Q: What does ML-r²SCAN give for Cr3Pd12Cu [P4/mmm]?
A: The formation energy per atom is -0.12 eV atom⁻¹.

Q: What does ML-r²SCAN give for MnTa₅S₃ [Cm]?
A: The estimated bandgap is 0.00 eV.

Q: What does ML-HSE06 + SOC give for the interface of ZnTe₀.₁₂₅Se₀.₈₇₅ with Ge₀.₁₈₇₅Si₀.₈₁₂₅, coherently strained to (001)-oriented GaAs (remark: this method failed a lab check)?
A: The valence band offset ΔEv (positive if lower in the second layer) is -0.67 eV.

Task: estimate the ML-r2SCAN+rVV10 result for Sc₃Te₂S₂ [C2/m].
Answer: estimated bandgap 0.00 eV